Approximate values from a learned model for real and hypothetical materials (not simulated directly):

Al2Ge2O7 in P-1 / ML-r2SCANh, of the electrons alone, at long wavelengths / refractive index 1.79